Estimates from a network trained on simulations for possibly hypothetical materials (not simulated directly)

Calculations on Ag2 Mg1 S4 Si1 [P-42m] with ML-GW (G0W0@r2SCAN) yield a predicted band gap of 2.87 eV.
With ML-HSE06 hybrid DFT, we obtain for Cs3Zn5CdF15 [Cm] a predicted band gap of 5.88 eV.
With ML-DD-RSH-CAM with r2SCAN's spin-orbit coupling, we obtain for Cs3Bi7O9Se3 [P63] a predicted band gap of 3.03 eV.
With ML-GW (G0W0@r2SCAN), we obtain for Ti5Re2O14 [P21/c] a predicted band gap of 1.03 eV.
Calculations on Ni2 Se9 Si6 Te6 Y18 [Pma2] with ML-HSE06 hybrid DFT yield a predicted band gap of 0.00 eV.
Calculations on Ag2 F6 I12 Rb4 Te3 [P1] with ML-HSE06 hybrid DFT yield a predicted band gap of 2.07 eV.
With ML-HSE06 hybrid DFT, we obtain for Ba1 Cr2 O4 [Pnma] a predicted band gap of 4.05 eV.
With ML-HSE06 hybrid DFT, we obtain for Ag1 B1 F7 Sn1 [P4/nmm] a predicted band gap of 2.80 eV.
Calculations on Ti2V2Fe10Cu2Rh [C2/m] with ML-HSE06 hybrid DFT yield a predicted band gap of 0.00 eV.
With ML-HSE06 hybrid DFT, we obtain for Ba1 F1 O4 P1 Zn1 [P21/c] a predicted band gap of 6.28 eV.
With ML-GW (G0W0@r2SCAN), we obtain for O3 Rb2 Si1 [P212121] a predicted band gap of 6.89 eV.
With ML-HSE06 hybrid DFT, we obtain for Zr8Sc7CoF56 [I4/mmm] a predicted band gap of 4.42 eV.
Calculations on KBi3O4Cl2 [Cmcm] with ML-HSE06 hybrid DFT yield a predicted band gap of 3.51 eV.
Calculations on O8 Sr6 Zr1 [Fm-3m] with an ML model of an optimally tuned hybrid with spin-orbit coupling yield a predicted band gap of 6.35 eV.
Calculations on Br13 Co3 Cu2 K3 [Cm] with ML-HSE06 hybrid DFT yield a predicted band gap of 1.18 eV.
Calculations on Ba2 O5 Si1 Zn1 [Cmc21] with ML-HSE06 hybrid DFT yield a predicted band gap of 4.59 eV.
With ML-HSE06 hybrid DFT, we obtain for Cs3 K1 O4 Se1 W1 [Pmn21] a predicted band gap of 3.68 eV.
Calculations on C7H9BrClPO4 [P-1] with ML-HSE06 hybrid DFT yield a predicted band gap of 4.86 eV.
With ML-HSE06 hybrid DFT, we obtain for Al3 Ba4 F28 Fe1 Zn4 [Cc] a predicted band gap of 4.87 eV.
Calculations on Se2 Sr1 [C2/m] with ML-HSE06 hybrid DFT yield a predicted band gap of 1.33 eV.
With ML-HSE06 hybrid DFT, we obtain for Ba1 Cu1 Ir3 Ni3 Pd5 [Cmcm] a predicted band gap of 0.00 eV.
Calculations on Bi1 Na2 P1 S4 [R3] with ML-HSE06 hybrid DFT yield a predicted band gap of 2.46 eV.
With ML-HSE06 hybrid DFT, we obtain for O7 Sb1 Y3 [P-1] a predicted band gap of 4.89 eV.
Calculations on Be1 Na6 S4 [P63mc] with ML-DD-RSH-CAM with spin-orbit coupling yield a predicted band gap of 4.83 eV.
Calculations on In16 Mg4 Sn3 Ti3 [Pm-3m] with ML-HSE06 hybrid DFT yield a predicted band gap of 0.00 eV.
Calculations on Al5 Ni1 O1 Rh3 [P-4m2] with ML-HSE06 hybrid DFT yield a predicted band gap of 0.00 eV.
With ML-HSE06 hybrid DFT, we obtain for S15 Sc12 Se2 Te1 [P21] a predicted band gap of 1.67 eV.
With ML-HSE06 hybrid DFT, we obtain for CaHg5Zn2S8 [P-42m] a predicted band gap of 1.45 eV.
Calculations on Fe1 In17 O36 W3 [P1] with ML-HSE06 hybrid DFT yield a predicted band gap of 3.24 eV.
With ML-HSE06 hybrid DFT, we obtain for Sr6Ta3Fe4O20 [P4mm] a predicted band gap of 0.00 eV.
With ML-HSE06 hybrid DFT, we obtain for Fe3AuSb12 [R-3] a predicted band gap of 0.00 eV.
Calculations on BeZn3Sn4N8 [I-42d] with ML-HSE06 hybrid DFT yield a predicted band gap of 1.53 eV.